Calculated results with some random noise added

approximate HSE06 gives the titanium–vacancy complex (TiHf–VO) in baddeleyite-type HfO$_{2}$ a donor level (0/+) above E$_{v}$ of 3.58 eV.